Estimates, from a fitted model

# ML-estimated band gap [eV]; ML-estimated Debye characteristic temperature [kelvin]; ML-estimated incompressibility [GPa]; ML-estimated thermal conductivity [W/(m K)]
CsGdFeSe₃ (Cmcm) 1.3, 169, 26, 0.87
Na₄Fe(SiSe₃)₂ 1.9, 217, 30, 0.90
KH4FO2 7.5, 332, 19, 1.48
CsZr₀.₇W₁.₃O₆ 3.6, 296, 65, 1.63
Sr2MgMo0.7S0.3O6 2.7, 490, 130, 2.85
KGeP 1.3, 314, 40, 3.12
In2Ag2SnSe6 1.3, 169, 33, 0.61
Na2Mn3FeO8 (Fd-3m) 1.2, 470, 110, 3.57
Sr2P2Se3O2 2.2, 222, 33, 1.32
FeSbYS₄Cl 1.1, 260, 43, 1.07
ZnS0.94Te0.06 3.3, 332, 76, 8.5
TiW₀.₀₂₇₇NiTe₀.₀₀₀₃O₃ 2.5, 591, 190, 4.92
Ta₀.₉₈V₀.₀₂AgSe₂S₇ 1.6, 190, 20, 1.17
CeK₂As₂S₇ (P2₁/c) 1.8, 208, 20, 0.94
NaGdCdSe₃ (Cmcm) 2.5, 196, 38, 1.11
Ca2ZrO4 5.7, 563, 130, 4.23
Ge₀.₁Si₀.₉C (P6₃mc) 3.0, 1038, 210, 119